amorphous Zr56Sr30Hf14 oxide by ML-r2SCAN (remark: a learned potential made the glass) -> static dielectric constant 18.8
amorphous Si41Al27B18Ge14 oxide by ML-r2SCAN (remark: a learned potential made the glass) -> static dielectric constant 4.81
amorphous Hf28.3Al8.5O51.2N12 by ML-r2SCAN (remark: a learned potential made the glass) -> static dielectric constant 18.9
amorphous Si-Zn-Ga-Ge-O (cation ratio Si:Zn:Ga:Ge = 37:23:20:20) by ML-r2SCAN (remark: a learned potential made the glass) -> static dielectric constant 7.26
amorphous Mg/Hf-doped SiO2 (17 cation % Mg and 7 cation % Hf) by ML-r2SCAN (remark: a learned potential made the glass) -> static dielectric constant 5.35
amorphous Zr77Al12Si11 oxide by ML-r2SCAN (remark: a learned potential made the glass) -> static dielectric constant 19.3
amorphous Mg-Ge-O (cation ratio Mg:Ge = 68:32) by ML-r2SCAN (remark: a learned potential made the glass) -> static dielectric constant 9.9
amorphous Ti-Zn-Sr-O (cation ratio Ti:Zn:Sr = 72:15:13) by ML-r2SCAN (remark: a learned potential made the glass) -> static dielectric constant 25.5
amorphous germanium-silicon-selenium (24 at.% Ge, 51 at.% Si and 25 at.% Se) by ML-r2SCAN (remark: a learned potential made the glass) -> static dielectric constant 14.0
amorphous Zr-Ta-Al-Lu-O (cation ratio Zr:Ta:Al:Lu = 37:30:23:10) by ML-r2SCAN (remark: a learned potential made the glass) -> static dielectric constant 17.6
amorphous Hf44La28Al28 oxide by ML-r2SCAN (remark: a learned potential made the glass) -> static dielectric constant 18.2
amorphous Ga-Si-W-O (cation ratio Ga:Si:W = 55:36:9) by ML-r2SCAN (remark: a learned potential made the glass) -> static dielectric constant 7.26